| Crystal | Symmetry | Functional | ν |
|---|---|---|---|
| Cu$_{23}$SnO$_{24}$ | #2 | ML-r2SCAN+U | 0.369 |
| Mg5Ge | Cmmm | ML-r2SCAN | 0.295 |
| BiAl2TeO8 | Cmmm | ML-r2SCAN | 0.264 |
| Sr$_{2}$PoSnO$_{6}$ | #225 | ML-r2SCAN | 0.302 |
| La$_{4}$Pd$_{2}$Al$_{5}$ | #10 | ML-r2SCAN | 0.336 |
| BaY$_{13}$Mn$_{2}$AsN$_{16}$ | #186 | ML-r2SCAN | 0.252 |
| BaSrCaMgSi$_{2}$O$_{8}$ | #156 | ML-r2SCAN | 0.253 |
| La8CdCu12Ag3Ge16 | Cm | ML-r2SCAN | 0.288 |
| Sr3Rh2Bi | R3 | ML-r2SCAN | 0.320 |
| Hf$_{7}$SnO$_{16}$ | #1 | ML-r2SCAN | 0.299 |
| SrSn$_{2}$ | #166 | ML-r2SCAN | 0.225 |
| ZrMoV$_{2}$ | #38 | ML-r2SCAN | 0.358 |
| Zr$_{8}$Mn$_{2}$Ir$_{5}$Pd$_{5}$ | #87 | ML-r2SCAN | 0.370 |
| Ba$_{4}$Si$_{5}$Ge$_{2}$ | #10 | ML-r2SCAN | 0.222 |
| Sr$_{2}$AgMn$_{2}$N$_{3}$ | #15 | ML-r2SCAN | 0.280 |
| HfB$_{2}$C$_{6}$ | #42 | ML-r2SCAN | 0.241 |
| PaFe$_{13}$Ge$_{2}$Pt | #123 | ML-r2SCAN | 0.348 |
| Ti2As | P-62m | ML-r2SCAN | 0.284 |
| Sr6GdS4O18 | P-42m | ML-r2SCAN+U | 0.301 |
| LaSrCa$_{2}$Co | #123 | ML-r2SCAN | 0.248 |
| ScIrPdB$_{2}$ | #119 | ML-r2SCAN | 0.268 |
| Ba$_{4}$Mg$_{3}$Fe$_{4}$Sn$_{26}$Pt | #123 | ML-r2SCAN | 0.309 |
| Ca$_{2}$ZnGaN | #11 | ML-r2SCAN | 0.276 |
| Hf$_{2}$RhN$_{2}$ | #139 | ML-r2SCAN | 0.272 |